Compound, Space group, System, Theory, Remark, Result
hexagonal K3Ni4Ag3O8, P63/m, -, ML-r2SCAN+rVV10, without LO-TO splitting, highest zone-center phonon frequency 665 cm⁻¹
Sm(SeO3)Cl, Pnma, -, ML-r²SCAN, 4f levels left out, estimated band gap 5.08 eV
rhombohedral La4N3(11-23) slab, R-3m, -, ML-r2SCAN+rVV10, -, surface energy 0.89 J/m²
orthorhombic Sr3CO, Pnma, "interstitial Sr diffusion, ion charge: 2, path: the easiest", ML-HSE06 on a learned potential's paths, -, migration barrier 0.13 eV
Zn3Au on amorphous HfO2 with 7 O/nm² between them, -, -, ML-r²SCAN, a learned potential made the glass, unrelaxed work of separation 3.67 J/m²
BaTl2Te8Ru, P-1, -, ML-r2SCAN+rVV10, -, estimated band gap 0.11 eV
Tl(0001) on a C-terminated Ti3AlC(001) substrate, -, -, ML-r2SCAN+rVV10, this method failed a lab check, work of separation 1.40 J/m²
monoclinic Mg2MnTe3, Cc, T/K = 300, ML-r2SCAN+rVV10, -, isotopically pure lattice thermal conductivity 9.3 W/(m K)